Machine-learning estimates, not calculations

At the estimated r2SCAN meta-GGA level, I migration by the interstitial mechanism in HfO2 (space group Pca21) (polar orthorhombic, charge -1) shows a migration barrier of 1.14 eV.